TaNb3In in C2/m / ML-r²SCAN / cohesive energy with spin-orbit coupling 5.83 eV/atom
Rh2SnGe in P2_1 / ML-r²SCAN / cohesive energy with spin-orbit coupling 4.77 eV/atom
CsCuRhF6 in P312 / ML-r²SCAN / cohesive energy with spin-orbit coupling 3.80 eV/atom
Mg2Mn2Fe6NiPd6 in P31m / ML-r²SCAN / cohesive energy with spin-orbit coupling 4.13 eV/atom
Ag2Au in I4/mmm / ML-r²SCAN / cohesive energy with spin-orbit coupling 3.14 eV/atom
Li2Sc15Mn4Al3Ru18 in P-3m1 / ML-r²SCAN / cohesive energy with spin-orbit coupling 5.21 eV/atom
Ag2WO5 in C2/c / ML-r²SCAN / cohesive energy with spin-orbit coupling 4.64 eV/atom
Ra3Pu2Ag3F24 in P-1 / ML-r²SCAN / cohesive energy with spin-orbit coupling 4.23 eV/atom
ScNbNi2Sn2 in Pmn2_1 / ML-r²SCAN / cohesive energy with spin-orbit coupling 4.83 eV/atom
Pt12In3Al in P4/mmm / ML-r²SCAN / cohesive energy with spin-orbit coupling 4.99 eV/atom
Tl3InSe4 in I-43m / ML-r²SCAN+rVV10 / cohesive energy with spin-orbit coupling 2.68 eV/atom
C9H8IBaO2S in P-1 / ML-r²SCAN+rVV10 / cohesive energy with spin-orbit coupling 5.00 eV/atom
BiRhSO6 in P-31c / ML-r²SCAN / cohesive energy with spin-orbit coupling 4.09 eV/atom
AgB10F14 in P-42m / ML-r²SCAN+rVV10 / cohesive energy with spin-orbit coupling 5.25 eV/atom
Ti2CuSb in Amm2 / ML-r²SCAN / cohesive energy with spin-orbit coupling 4.25 eV/atom
La5Bi4 in C2/m / ML-r²SCAN+rVV10 / cohesive energy with spin-orbit coupling 4.33 eV/atom